The ML-estimated atomic volume of Eu9Mg38 is roughly 28.8 Å³ per atom.